- Tl2HgSnTe4 in I-42m, tetragonal: ML-r2SCAN and r2SCAN+rVV10 static dielectric constant ε0 32.6
- VTcP4Ru2 in P2_1/m, monoclinic, (0 0 1)-oriented surface: ML-r²SCAN work function φ 4.98 eV
- AlN(0001) with a VSi2 overlayer: ML-r²SCAN interface energy per unit area 2.71 J m⁻²
- Ga7InTe2 in P4/mmm: ML-r2SCAN+rVV10 modulus of rigidity 13.5 GPa